Estimates for ideal, clean interfaces

Task: estimate the ML-r2SCAN+rVV10 result for a film of MAX-phase Zr2InN(10-10) on orthorhombic CaAg(010).
Answer: interface separation energy 1.03 J/m²

Q: What does ML-r2SCAN+rVV10 give for a film of orthorhombic Cu3Ge(001) on fcc Cu(111)?
A: The interface separation energy is 2.67 J/m².

Task: estimate the ML-r2SCAN+rVV10 result for a film of cubic FeCo(110) on orthorhombic Al2TiO5(010) (remark: this method failed a lab check: work of separation).
Answer: interface separation energy 1.63 J/m²

Task: estimate the ML-r2SCAN+rVV10 result for R-3m RbTmS2(0001) on Pnma YCuS2(001).
Answer: interface separation energy 0.52 J/m²

Q: What does ML-r2SCAN+rVV10 give for a film of cubic ThN(100) on orthorhombic CaAg(001)?
A: The interface separation energy is 1.32 J/m².

Q: What does ML-r2SCAN+rVV10 give for a film of cubic LaTe(100) on rock-salt LiF(100) (remark: this method failed a lab check: work of separation)?
A: The interface separation energy is 0.29 J/m².

Q: What does ML-r2SCAN+rVV10 give for a film of tetragonal CaO2(001) on cubic CsPbF3(100)?
A: The interface separation energy is 0.66 J/m².

Task: estimate the ML-r2SCAN+rVV10 result for Pm-3m Sc3InN(111) on F-43m GaSb(110) (remark: this method failed a lab check: work of separation).
Answer: interface separation energy 1.89 J/m²

Task: estimate the ML-r2SCAN+rVV10 result for Pm-3m BaSnO3(110) on P21/m TiS3(001).
Answer: interface separation energy 0.42 J/m²

Task: estimate the ML-r2SCAN+rVV10 result for P63/mmc Co(10-11) on Fm-3m ZrC(100).
Answer: interface separation energy 3 J/m²

Q: What does ML-r2SCAN+rVV10 give for a film of cubic Fe(110) on cubic TiIr3(110)?
A: The interface separation energy is 5.09 J/m².

Task: estimate the ML-r2SCAN+rVV10 result for K(110)/baddeleyite-type HfO2(111) (remark: this method failed a lab check: a work of adhesion's change between two substrates).
Answer: work of interfacial separation per unit area 0.6 J/m²

Task: estimate the ML-r2SCAN+rVV10 result for a film of rhombohedral Sb(0001) on hexagonal VP(10-10).
Answer: interface separation energy 0.67 J/m²

Q: What does ML-r2SCAN+rVV10 give for P-62m Pt2Ge(10-10) on I4/m Hf5Te4(100)?
A: The interface separation energy is 2.09 J/m².

Q: What does ML-r2SCAN+rVV10 give for Pm-3n Nb3Ge(111) on P-3m1 CaMg2As2(0001) (remark: this method failed a lab check: work of separation)?
A: The interface separation energy is 2.19 J/m².

Q: What does ML-r2SCAN+rVV10 give for Ca(001) on BaO(110) (rock salt structure) (remark: this method failed a lab check: a work of adhesion's change between two substrates)?
A: The work of interfacial separation per unit area is 1.02 J/m².

Q: What does ML-r2SCAN+rVV10 give for F-43m AlSb(100) on Fm-3m RbH(110)?
A: The interface separation energy is 1.12 J/m².

Q: What does ML-r2SCAN+rVV10 give for Ce(001)/polar orthorhombic hafnia-type ZrO2(110) (remark: this method failed a lab check: a work of adhesion's change between two substrates)?
A: The work of interfacial separation per unit area is 1.88 J/m².

Q: What does ML-r2SCAN+rVV10 give for Fm-3m Cu(111) on P21/c Co2Al9(101)?
A: The interface separation energy is 2.98 J/m².

Q: What does ML-r2SCAN+rVV10 give for Cc Cu2SiS3(010) on Fdd2 Ba3P4(100)?
A: The interface separation energy is 1.18 J/m².

Task: estimate the ML-r2SCAN+rVV10 result for a film of rhombohedral LiCoO2(10-14) on orthorhombic SrZrO3(001).
Answer: interface separation energy 1.17 J/m²

Q: What does ML-r2SCAN+rVV10 give for a film of orthorhombic Y4C5(010) on tetragonal Ti5Te4(100)?
A: The interface separation energy is 1.28 J/m².

Q: What does ML-r2SCAN+rVV10 give for a film of perovskite GdGaO3(100) on ferroelectric orthorhombic ZrO2(100)?
A: The interface separation energy is 2.13 J/m².

Q: What does ML-r2SCAN+rVV10 give for a film of hexagonal Mg(10-10) on α-Li3N(11-20) (remark: this method failed a lab check: work of separation)?
A: The interface separation energy is 1.34 J/m².